{"formula": "RhY3B5", "sg": "P-62m, hexagonal", "xc": "ML-DFT (r2SCAN)", "elastic constant (C44) [GPa]": 116.5}
{"formula": "MgCa2Ba2", "sg": "I4/mmm, tetragonal", "xc": "ML-DFT (r2SCAN)", "elastic constant (C44) [GPa]": 10.3}
{"formula": "Ag8Zn5Mn15Mg4", "sg": "P1, triclinic", "xc": "ML-DFT (r2SCAN)", "elastic constant (C44) [GPa]": 39.6}
{"formula": "Pt3PdP", "sg": "I4mm, tetragonal", "xc": "ML-DFT (r2SCAN)", "elastic constant (C44) [GPa]": 40.1}
{"formula": "C7H9CoNO7", "sg": "P-1, triclinic", "xc": "ML-r2SCAN+U+rVV10", "elastic constant (C44) [GPa]": 18.3}
{"formula": "GeY7", "sg": "Fm-3m, cubic", "xc": "ML-DFT (r2SCAN)", "elastic constant (C44) [GPa]": 38.8}
{"formula": "TiZr3Se8", "sg": "R-3m, rhombohedral", "xc": "ML-r2SCAN+rVV10", "elastic constant (C44) [GPa]": 1.9}
{"formula": "Ba3B2S6", "sg": "C2/c, monoclinic", "xc": "ML-DFT (r2SCAN)", "elastic constant (C44) [GPa]": 19.3}
{"formula": "Dy2FeO4", "sg": "Cmcm, orthorhombic", "xc": "ML-r2SCAN+U", "elastic constant (C44) [GPa]": 45.1}
{"formula": "AgTi2V3O12", "sg": "P-1, triclinic", "xc": "ML-DFT (r2SCAN)", "elastic constant (C44) [GPa]": 35.6}
{"formula": "Au4Ga4Ca2SrBa", "sg": "Amm2, orthorhombic", "xc": "ML-DFT (r2SCAN)", "elastic constant (C44) [GPa]": 22.4}
{"formula": "Ir2GeSi", "sg": "P21/c", "xc": "ML-DFT (r2SCAN)", "elastic constant (C44) [GPa]": 94.9}
{"formula": "Sr5Mg3O12F", "sg": "P63/m", "xc": "ML-r2SCAN+U", "elastic constant (C44) [GPa]": 41.6}
{"formula": "Ga4Sr2Ca3", "sg": "C2/m, monoclinic", "xc": "ML-DFT (r2SCAN)", "elastic constant (C44) [GPa]": 23.6}
{"formula": "In7NiI12", "sg": "R-3, rhombohedral", "xc": "ML-r2SCAN+rVV10", "elastic constant (C44) [GPa]": 6.3}
{"formula": "Mn6Sb2C", "sg": "P4/mmm, tetragonal", "xc": "ML-DFT (r2SCAN)", "elastic constant (C44) [GPa]": 41.0}
{"formula": "Cr2CoNi9", "sg": "Cm", "xc": "ML-DFT (r2SCAN)", "elastic constant (C44) [GPa]": 119.8}
{"formula": "Sr7BaGe16P32", "sg": "P-3m1, trigonal", "xc": "ML-DFT (r2SCAN)", "elastic constant (C44) [GPa]": 34.0}
{"formula": "Sc20Si6Ge3N3", "sg": "P3m1, trigonal", "xc": "ML-DFT (r2SCAN)", "elastic constant (C44) [GPa]": 58.9}
{"formula": "PtNi3AlTiSe4", "sg": "C2/m, monoclinic", "xc": "ML-r2SCAN+rVV10", "elastic constant (C44) [GPa]": 35.2}
{"formula": "Mg2Ta3Si", "sg": "P63/mmc", "xc": "ML-DFT (r2SCAN)", "elastic constant (C44) [GPa]": 60.6}
{"formula": "Pd5IrMg6", "sg": "Cmmm, orthorhombic", "xc": "ML-DFT (r2SCAN)", "elastic constant (C44) [GPa]": 74.2}
{"formula": "FeMnGeO4", "sg": "Pnma, orthorhombic", "xc": "ML-r2SCAN+U", "elastic constant (C44) [GPa]": 49.0}
{"formula": "Mg3Cu2Mn", "sg": "Cmc21, orthorhombic", "xc": "ML-DFT (r2SCAN)", "elastic constant (C44) [GPa]": 39.4}